Machine-learning estimates, not calculations

| compound | theory | remark | W_sep [J/m2] |
|---|---|---|---|
| Fm-3m CaF2(110) on Fm-3m GeTe(100) | ML-predicted r²SCAN+rVV10 | - | 0.29 |
| YTaO4 (010)–Ag (001) interface | ML-predicted r²SCAN+rVV10 | this method failed a lab check: a work of adhesion's change between two substrates | 0.63 |
| cubic YPt3 (111) on orthorhombic BaBr2 (001) | ML-predicted r²SCAN+rVV10 | this method failed a lab check: work of separation | 0.83 |
| Pm-3n W(100) on Cmcm ScGe(001) | ML-predicted r²SCAN+rVV10 | - | 3.88 |
| orthorhombic BaPd (010) on tetragonal RuIn3 (001) | ML-predicted r²SCAN+rVV10 | this method failed a lab check: work of separation | 1.37 |
| tetragonal CdAs2 (110) on tetragonal Ca4As2O (001) | ML-predicted r²SCAN+rVV10 | - | 1.08 |
| Pm-3m YPd3(100) on P63/mmc VP(10-10) | ML-predicted r²SCAN+rVV10 | - | 3.07 |
| P63/mmc V2AlC(0001) on P63/mmc BaAgSb(0001) | ML-predicted r²SCAN+rVV10 | this method failed a lab check: work of separation | 0.82 |
| cubic Cu3Au (110) on monoclinic Pt3Si (110) | ML-predicted r²SCAN+rVV10 | - | 3.13 |
| Pnma TiB(210) on Im-3m Li(110) | ML-predicted r²SCAN+rVV10 | - | 1.85 |
| Cu3Au-type HfIr3 (110) on hexagonal Nb2GaC (0001) | ML-predicted r²SCAN+rVV10 | - | 6.28 |
| orthorhombic CrB (111) on tetragonal PrOCl (001) | ML-predicted r²SCAN+rVV10 | this method failed a lab check: work of separation | 0.49 |
| orthorhombic Y3Ge4 (001) on tetragonal TiAlN2 (001) [rock salt (100)] | ML-predicted r²SCAN+rVV10 | - | 1.47 |
| Fd-3m LuRh2(111) on Pnnm RuP2(010) | ML-predicted r²SCAN+rVV10 | this method failed a lab check: work of separation | 3.44 |
| P4/mbm Hf3Ge2(100) on Fm-3m LiF(100) | ML-predicted r²SCAN+rVV10 | this method failed a lab check: work of separation | 0.77 |
| P63/mmc NiSb(10-11) on P63/mmc Tb(0001) | ML-predicted r²SCAN+rVV10 | - | 3.46 |
| C2/m TaAs2(20-1) on I4/mmm VNi3(001) | ML-predicted r²SCAN+rVV10 | - | 3.62 |
| rutile-type RuO2 (100) on scheelite HfGeO4 (112) | ML-predicted r²SCAN+rVV10 | this method failed a lab check: work of separation | 1.85 |
| tetragonal CoPt (101) on tetragonal TlSe (100) | ML-predicted r²SCAN+rVV10 | this method failed a lab check: work of separation | 1.54 |
| orthorhombic CaAg (111) on cubic CaSe (100) | ML-predicted r²SCAN+rVV10 | this method failed a lab check: work of separation | 0.59 |
| tetragonal CsAgO (110) on cubic HfO2 (111) | ML-predicted r²SCAN+rVV10 | - | 0.42 |
| Co-terminated CoSi (111)–Li (110) interface | ML-predicted r²SCAN+rVV10 | this method has passed no lab check, and failed one on pairs that react | 2.34 |
| Immm LiC(011) on R-3m SrCeN2(10-14) | ML-predicted r²SCAN+rVV10 | - | 1.2 |
| orthorhombic P2O5 (100) on rhombohedral SbI3 (10-11) | ML-predicted r²SCAN+rVV10 | - | 0.18 |